Estimated by a model fitted to DFT

[ML-r2SCAN+rVV10] cubic La2O3 (110)/ZnAl2O4 (110) interface: work of separation = 1.72 J/m²
[ML-r2SCAN+rVV10] LiTl (111)/LaPt2 (111) interface: work of separation = 1.89 J/m²